# Properties predicted by machine learning (not first-principles results)

* Bi2FeGaO6 [Pc], at 300 K: ML-DFT-r2SCAN isotopically pure lattice thermal conductivity 2.16 W/m-K
* AlCa2F8 [C2/m], at 300 K: ML-r2SCAN+rVV10 isotopically pure lattice thermal conductivity 3.13 W/m-K
* MgBaSe2 [Pnma]: ML-DFT-r2SCAN isotopically pure average lattice thermal conductivity at 300 K (r2SCAN, BTE) 1.32 W/m-K
* LuBiS3 [R3c], temperature: 300: ML-DFT-r2SCAN isotopically pure average lattice thermal conductivity at 300 K (r2SCAN, BTE) 2.01 W/m-K
* La2NiMnO6 [P31], at 300 K: ML-r2SCAN+U isotopically pure lattice thermal conductivity 3.01 W/m-K
* Al4MgAs4Se [Aem2]: ML-DFT-r2SCAN isotopically pure average lattice thermal conductivity at 300 K (r2SCAN, BTE) 29.6 W/m-K
* AlGa4LuLa2O12 [I4_1/acd]: ML-DFT-r2SCAN isotopically pure average lattice thermal conductivity at 300 K (r2SCAN, BTE) 3.9 W/m-K
* Pd3Ag2F8 [C2/m], at 300 K: ML-r2SCAN+U isotopically pure lattice thermal conductivity 1.25 W/m-K
* Hg4SeS3 [P3_221], at 300 K: ML-r2SCAN+rVV10 isotopically pure lattice thermal conductivity 0.79 W/m-K
* SnCo7ZnMn7O24 [P2/c], at 300 K: ML-r2SCAN+U isotopically pure lattice thermal conductivity 8.4 W/m-K
* TlCaGeCl5 [C2/m], at 300 K: ML-r2SCAN+rVV10 isotopically pure lattice thermal conductivity 0.55 W/m-K
* MgSrBaSe3 [Pnma], temperature: 300: ML-r2SCAN+rVV10 isotopically pure average lattice thermal conductivity at 300 K (r2SCAN, BTE) 1.66 W/m-K
* LiLa2Sc6AsSe13 [Cm], at 300 K: ML-r2SCAN+rVV10 isotopically pure lattice thermal conductivity 1.28 W/m-K
* Rb3MoO8C [Cm], at 300 K: ML-DFT-r2SCAN isotopically pure lattice thermal conductivity 0.68 W/m-K
* Zn3Nb2Ta6MgO24 [P6_3/mcm], at 300 K: ML-DFT-r2SCAN isotopically pure lattice thermal conductivity 2.91 W/m-K
* SrSiN2 [I-42d], at 300 K: ML-DFT-r2SCAN isotopically pure lattice thermal conductivity 9.0 W/m-K